Estimated by a model fitted to DFT

Al(100)/SiC(110) (F-43m) stack; estimated r2SCAN+rVV10 (remark: this method failed a lab check: work of separation); work of separation: 2.58 J/m²
MoSi₂(001)/Na(100) stack; estimated r2SCAN+rVV10; work of separation: 1.44 J/m²
Pm-3n W(110) on F-43m VFeSb(110); estimated r2SCAN+rVV10 (remark: this method failed a lab check: work of separation); work of separation: 4.17 J/m²
Bi₄Se₃(0001)/TiSi(001) stack; estimated r2SCAN+rVV10; work of separation: 0.9 J/m²
P63/mmc Zr(0001) on Pm-3m NbIr3(110); estimated r2SCAN+rVV10; work of separation: 5.73 J/m²
Pm-3m TmIn3(100) on Pnma NiGe(001); estimated r2SCAN+rVV10; work of separation: 2.2 J/m²
TiAl₃(001)/Sr₃Ti₂O₇(001) stack; estimated r2SCAN+rVV10 (remark: this method failed a lab check: work of separation); work of separation: 2.08 J/m²
Sb(0001) on a GaN(10−10) substrate; estimated r2SCAN+rVV10 (remark: this method failed its lab check); work of separation: 0.58 J/m²
TbMg(110)/PtIn₂(111) stack; estimated r2SCAN+rVV10; work of separation: 1.97 J/m²
Au(001) on a MoN-ended MoN(11−20) substrate; estimated r2SCAN+rVV10 (remark: this method has passed no lab check, and failed one on pairs that react); work of separation: 2.56 J/m²
BeO₂H₂(001)/RuAs₂(101) stack; estimated r2SCAN+rVV10; work of separation: 0.79 J/m²
Tl(0001) on a LaGaO₃(100) substrate; estimated r2SCAN+rVV10 (remark: this method failed a lab check: a work of adhesion's change between two substrates); work of separation: 0.62 J/m²
AgScO₂(0001)/hexagonal GaN(0001)A stack; estimated r2SCAN+rVV10; work of separation: 1.83 J/m²
ZrC(100)/Ni₂B(101) stack; estimated r2SCAN+rVV10; work of separation: 3.5 J/m²
Mo₃Al₂C(100)/CaO(100) stack; estimated r2SCAN+rVV10 (remark: this method failed a lab check: work of separation); work of separation: 1.69 J/m²
Y(0001) on a rutile-type SiO₂(110) substrate; estimated r2SCAN+rVV10 (remark: this method failed a lab check: a work of adhesion's change between two substrates); work of separation: 2.08 J/m²
Cr₂AlC(0001)/NbB₂(11-20) stack; estimated r2SCAN+rVV10; work of separation: 4.9 J/m²
RbHoSe₂(10-11)/YSF(10-10) stack; estimated r2SCAN+rVV10; work of separation: 0.52 J/m²
Ba(110) on a BaWO₄(001) substrate; estimated r2SCAN+rVV10 (remark: this method failed a lab check: a work of adhesion's change between two substrates); work of separation: 0.64 J/m²
Rh(001) on a CaMoO₄(001) substrate; estimated r2SCAN+rVV10 (remark: this method failed a lab check: a work of adhesion's change between two substrates); work of separation: 1.18 J/m²
LaZn(110)/NiF₂(110) stack; estimated r2SCAN+rVV10 (remark: this method failed a lab check: work of separation); work of separation: 0.93 J/m²
Pa-3 PdAs2(110) on Pnma LaLuO3(100); estimated r2SCAN+rVV10 (remark: this method failed a lab check: work of separation); work of separation: 1.13 J/m²
TiO(20-1)/V₃B₄(001) stack; estimated r2SCAN+rVV10; work of separation: 5.55 J/m²
CoGe₂(111)/CaMg₂Sb₂(0001) stack; estimated r2SCAN+rVV10 (remark: this method failed a lab check: work of separation); work of separation: 0.97 J/m²